Estimated by a model fitted to DFT

cubic Co (111) grown on cubic VN (100) by ML-estimated r²SCAN+rVV10 → W_sep 2.9 J/m2
P63/mmc Sr(0001) on P-3m1 PtSe2(0001) by ML-estimated r²SCAN+rVV10 → W_sep 1.4 J/m2
cubic ScPt₃ (111) grown on cubic ScAl₃ (111) by ML-estimated r²SCAN+rVV10 → W_sep 4.3 J/m2
Pm-3m YAg(110) on Cmc21 BaMgF4(010) by ML-estimated r²SCAN+rVV10 (remark: this method failed a lab check: work of separation) → W_sep 0.7 J/m2
tetragonal In (110) grown on cubic Ti₃AlN (110) by ML-estimated r²SCAN+rVV10 → W_sep 3 J/m2
orthorhombic Cr₃C (001) grown on rhombohedral NiS (11-20) by ML-estimated r²SCAN+rVV10 → W_sep 4.1 J/m2
rhombohedral RbTbSe₂ (10-14) grown on cubic K₂Pt (110) by ML-estimated r²SCAN+rVV10 → W_sep 0.6 J/m2
cubic Th (100) grown on hexagonal WC (11-20) by ML-estimated r²SCAN+rVV10 → W_sep 3.8 J/m2
tetragonal Ni₃P (110) grown on tetragonal IrO₂ (100) by ML-estimated r²SCAN+rVV10 → W_sep 2.3 J/m2
trigonal SnS₂ (0001) grown on hexagonal ZnS (10-10) by ML-estimated r²SCAN+rVV10 → W_sep 0.3 J/m2
cubic VN (100) grown on cubic RuAl (110) by ML-estimated r²SCAN+rVV10 → W_sep 2.9 J/m2
film of Al (001) on WSi-terminated W5Si3-structured W₅Si₃ (110) by ML-estimated r²SCAN+rVV10 (remark: this method has passed no lab check, and failed one on pairs that react) → W_sep 3.7 J/m2
hexagonal Tc (10-11) grown on hexagonal BeO (10-10) by ML-estimated r²SCAN+rVV10 (remark: this method failed a lab check: work of separation) → W_sep 1.5 J/m2
film of Bi (0001) on CrB-structured VB (111) by ML-estimated r²SCAN+rVV10 (remark: this method has passed no lab check, and failed one on pairs that react) → W_sep 1.2 J/m2
film of Pt₃Sn (111) on rock salt-structured TiN (001) by ML-estimated r²SCAN+rVV10 (remark: this method has passed no lab check, and failed one on pairs that react) → W_sep 2.1 J/m2
I4/mmm ZrAl3(001) on C2/m CuAl(10-1) by ML-estimated r²SCAN+rVV10 → W_sep 2.7 J/m2
cubic ErNiSb (110) grown on cubic Li₂S (110) by ML-estimated r²SCAN+rVV10 → W_sep 0.8 J/m2
P63/mmc Ru2B3(10-10) on I4/mmm Pt2Si(112) by ML-estimated r²SCAN+rVV10 → W_sep 3.8 J/m2
Pnma NiGe(101) on Fm-3m Cu(110) by ML-estimated r²SCAN+rVV10 → W_sep 3.2 J/m2
cubic Co (100) grown on tetragonal HfO₂ (101) by ML-estimated r²SCAN+rVV10 (remark: this method failed a lab check: work of separation) → W_sep 1.5 J/m2
Im-3m Mo(110) on Immm K2PtS2(001) by ML-estimated r²SCAN+rVV10 (remark: this method failed a lab check: work of separation) → W_sep 0.4 J/m2
cubic CaF₂ (110) grown on orthorhombic SrIn₂O₄ (001) by ML-estimated r²SCAN+rVV10 → W_sep 1.1 J/m2
film of TiAl (101) on SiO₂ (0001) (quartz type) by ML-estimated r²SCAN+rVV10 (remark: this method failed a lab check: a work of adhesion's change between two substrates) → W_sep 0.3 J/m2
tetragonal Mn₂Au (001) grown on cubic MgAu (110) by ML-estimated r²SCAN+rVV10 → W_sep 2.2 J/m2
film of Ru (0001) on Si-terminated caesium chloride-structured RuSi (111) by ML-estimated r²SCAN+rVV10 (remark: this method has passed no lab check, and failed one on pairs that react) → W_sep 4.6 J/m2
monoclinic Al₂O₃ (100) grown on rhombohedral RbPrSe₂ (0001) by ML-estimated r²SCAN+rVV10 → W_sep 0.2 J/m2
rhombohedral B₆As (0001) grown on cubic HfO₂ (111) by ML-estimated r²SCAN+rVV10 → W_sep 2.2 J/m2
cubic LaCd (110) grown on cubic RaF₂ (111) by ML-estimated r²SCAN+rVV10 (remark: this method failed a lab check: work of separation) → W_sep 0.8 J/m2
Fm-3m Co2MnSi(111) on Pnma ZrPtGe(001) by ML-estimated r²SCAN+rVV10 → W_sep 4.5 J/m2
cubic BaSnO₃ (100) grown on tetragonal Cu₂CdGeSe₄ (001) by ML-estimated r²SCAN+rVV10 → W_sep 0.7 J/m2
cubic HfIr₃ (111) grown on cubic MgCu₂ (111) by ML-estimated r²SCAN+rVV10 → W_sep 4.1 J/m2
film of Au (001) on BN (110) (zinc blende type) by ML-estimated r²SCAN+rVV10 (remark: this method failed its lab check) → W_sep 0.8 J/m2